* BaBi2Sb in No. 12, (51-1) face: an ML model of the study of adsorption in HSE06 (starting from r²SCAN's structures) HSE06 adsorption energy of S -0.61 eV
* Cu3PdPo3 in No. 221, (111) face: ML-RPBE DFT-RPBE COOH adsorption energy -0.02 eV
* Co8Y3 in No. 229, (211) face: an ML model of the study of adsorption in HSE06 (starting from r²SCAN's structures) HSE06 adsorption energy of H2O -0.88 eV
* As2Ni2SnZr in No. 115, (001) face: ML-RPBE RPBE ΔE_ads(*H) 0.09 eV
* L21 MnRu2Sn, (100) face: ML-RPBE RPBE ΔE_ads(*O) -0.32 eV
* CsTi3Pb2Bi3 in P-3m1, (0001) surface: an ML model of the study of adsorption in HSE06+D4 (starting from r²SCAN's structures) adsorption energy ΔE_O calculated with HSE06+D4 0.05 eV
* manganese ferrite in No. 227, (311) face: ML-RPBE RPBE ΔE_ads(*O) 1.28 eV
* IrSiZr in No. 62, (230) face: an ML model of the study of adsorption in HSE06+D4 (starting from r²SCAN's structures) CO adsorption energy (HSE06+D4) -2.35 eV
* Ag2In3Sr in No. 12, (11-3) face: ML-r²SCAN OH adsorption energy (r2SCAN) -1.07 eV
* BaCr2LaO8 in No. 5, (20-1) face: ML-RPBE RPBE ΔE_ads(*H) -0.73 eV
* Zr5Si3C in P63/mcm, (10-11) surface: ML-RPBE RPBE ΔE_ads(*O) -2.52 eV
* Ag2S2SnTe in No. 36, (100) face: an ML model of the study of adsorption in HSE06 (starting from r²SCAN's structures) HSE06 adsorption energy of F 1.18 eV